# Predictions of a model fitted to DFT for real and hypothetical materials (not first-principles results)

- Se0.66Ga0.24Ge0.1 glass: ML-r2SCAN+rVV10 (remark: a learned potential made the glass) density 4.5 g/cm³
- AgTiZrSrF11 [I41/a, No. 88], interchange of one Ag atom and one Sr atom, charge: 0: ML-r2SCAN energy to exchange two nearby atoms 0.8 eV